Estimated by a model fitted to DFT

At the surrogate r2SCAN+rVV10 level, P-31c Ti6O (0001) deposited on P63/mmc cobalt (0001) shows a work of separation W_sep of 5.2 J m⁻².
At the surrogate r2SCAN+rVV10 level, Fm-3m lead (111) deposited on P3121 bismuth phosphate (0001) (remark: this method failed a lab check: work of separation) shows a work of separation W_sep of 0.65 J m⁻².
According to surrogate r2SCAN+rVV10, Pm-3m MgAu (111) deposited on R-3m cesium oxide (0001) (remark: this method failed a lab check: work of separation) has a work of separation W_sep of 0.49 J m⁻².
At the surrogate r2SCAN+rVV10 level, Pm-3m TmMg (110) deposited on Pm-3m TmTl (110) shows a work of separation W_sep of 2.3 J m⁻².
According to surrogate r2SCAN+rVV10, P213 rhodium silicide (100) deposited on Fd-3m PrPt2 (110) has a work of separation W_sep of 3.16 J m⁻².
According to surrogate r2SCAN+rVV10, Fd-3m TiW (111) [bcc (111)] deposited on C2/m Sb2AsS2 (20-1) (remark: this method failed a lab check: work of separation) has a work of separation W_sep of 3.53 J m⁻².
At the surrogate r2SCAN+rVV10 level, Fm-3m thorium mononitride (111) deposited on F-43m aluminum arsenide (110) (remark: this method failed a lab check: work of separation) shows a work of separation W_sep of 2.06 J m⁻².
At the surrogate r2SCAN+rVV10 level, P42/n Nb3Si (100) deposited on I41/a calcium molybdate (001) (remark: this method failed a lab check: work of separation) shows a work of separation W_sep of 1.78 J m⁻².
According to surrogate r2SCAN+rVV10, P63/mmc gallium selenide (0001) deposited on I4/mmm Cs2HgO2 (101) has a work of separation W_sep of 0.16 J m⁻².
According to surrogate r2SCAN+rVV10, Pm-3m potassium tantalate (110) deposited on P21/c lanthanum tantalate (100) has a work of separation W_sep of 1.27 J m⁻².
According to surrogate r2SCAN+rVV10, Fm-3m aluminum (100) deposited on Cmc21 barium magnesium fluoride (010) (remark: this method failed a lab check: work of separation) has a work of separation W_sep of 0.29 J m⁻².
At the surrogate r2SCAN+rVV10 level, nickel (001) on a rhombohedral perovskite-type lanthanum aluminate (10−10) substrate (remark: this method failed a lab check: a work of adhesion's change between two substrates) shows a work of separation W_sep of 1.54 J m⁻².
According to surrogate r2SCAN+rVV10, Fm-3m cobalt (110) deposited on Fd-3m YRh2 (100) has a work of separation W_sep of 3.17 J m⁻².
According to surrogate r2SCAN+rVV10, Fd-3m LuIr2 (110) deposited on Fd-3m calcium pyrotantalate (110) (remark: this method failed a lab check: work of separation) has a work of separation W_sep of 1.37 J m⁻².
According to surrogate r2SCAN+rVV10, R-3m MoB2(10-11) on Fm-3m TiN(100) has a work of separation W_sep of 2.62 J m⁻².
At the surrogate r2SCAN+rVV10 level, P4/mmm manganese aluminum (001) deposited on P-3m1 discandium carbide (0001) shows a work of separation W_sep of 2.85 J m⁻².